Read every value below as a machine-learned estimate of what the stated method would give, not as a calculation or measurement. Some random noise has been added.

What does ML-estimated HSE06 hybrid DFT give for the interstitial trapping energy of diamond cubic Si (Fd-3m) containing the Pt_i defect attached to a vacancy whose nearest neighbours include three Al (remark: all defects neutral)? about 3.9 eV.
What does ML-estimated HSE06 hybrid DFT give for the E_bind (positive means attraction) for neutral defects of a vacancy of Sn next to B on Sn's site in rutile SnO2 (P42/mnm)? about 0.55 eV.
With the ML-estimated HSE06 hybrid DFT functional, the binding energy (positive if they attract) (between neutral defects) for the Mg–Sc complex ($\mathrm{Mg_{Ga}}$–$\mathrm{Sc_{i}}$) in GaSb (gallium antimonide) works out to 1.4 eV.
Based on ML-estimated HSE06 hybrid DFT, the pairing energy for neutral defects (positive = bound) for the bromine–fluorine complex (Br_C–F_C) in 3C-silicon carbide is estimated at 2.24 eV.
Checked the ML-estimated HSE06 hybrid DFT capture energy (drop in energy on adding one neutral interstitial to the neutral cluster) for the defect in diamond cubic Si (Fd-3m) made by adding interstitial tungsten to a cluster of three Se substituted next to a vacancy and got 1.3 eV.
ML-estimated HSE06 hybrid DFT puts the pairing energy for neutral defects (positive = bound) for La replacing Ga complexed with Bi replacing Ga (LaGa–BiGa) in zinc blende gallium phosphide (F-43m) at 0.8 eV.
With ML-estimated r2SCAN meta-GGA, the dopant segregation energy for bismuth substituting for Si at the interface between Cr3Ge and SiGe (001) (remark: an idealized interface) is about -1.8 eV.
Next is the TiN (001)/AlF3 (01-12) interface after the addition of an amount of manganese equivalent to 0.20 ML (remark: this method failed a lab check: a work of adhesion's change between two substrates), where ML-estimated r2SCAN+rVV10 puts the relaxed separation energy per unit area at 1.16 J/m2.
Note on an interstitial Pd atom paired with an interstitial Nb atom in zinc blende Si₀.₅Ge₀.₅ (compositionally ordered alloy): pair binding energy (neutral pair from neutral constituents, energy released on pairing) with ML-estimated HSE06 hybrid DFT is 1.0 eV.
In the ML-estimated HSE06 hybrid DFT description of the (Se_O + Hf_i) complex in θ-Al2O3, the complex binding energy (neutral defects, energy cost of separating the pair) is -0.53 eV.
In the ML-estimated r2SCAN meta-GGA description of substitutional beryllium on the Si site at the buried interface of NiP (relaxed from COD 1537574)-covered Si (110) (remark: an idealized interface), the interface segregation energy is about -1.99 eV.
The ML-estimated r2SCAN meta-GGA value of the relaxed separation work for an interface holding 1.1e15 atoms/cm² of fluorine between Ag (001) and α-cristobalite-structured SiO2 (111) (remark: not checked against measurements) is about 0.57 J/m2.
The binding energy (positive = bound) for neutral defects for the Pt_i–P_O pair in C-type Y2O3, according to ML-estimated HSE06 hybrid DFT, is 5.08 eV.
Q: What is the ML-estimated HSE06 hybrid DFT binding energy of the complex (neutral pair from neutral constituents, isolated defects minus complex) for platinum in an interstitial position next to tantalum in an interstitial position in hexagonal boron nitride? A: 2.1 eV.
Entry for the copper–molybdenum complex (Cu_i–Mo_i) in Si-I: ML-estimated HSE06 hybrid DFT binding energy (positive if they attract) (between neutral defects) = about 1.17 eV.
The short answer is that the ML-estimated r2SCAN meta-GGA work of adhesion (energy per area to part the interface into relaxed surfaces, leaving the impurity where the energy is lower) for an interface holding nitrogen at a coverage of 0.43 ML between Ir (111) and ZnGa2O4 (001) (remark: not checked against measurements) is 0.3 J/m2.
